Estimates for ideal, clean interfaces

Calculations on P4/mbm Hf3Ge2(111) on Fm-3m NaCl(100) with ML-predicted r2SCAN+rVV10 (remark: this method failed a lab check: work of separation) yield a work of separation of 0.51 J/m².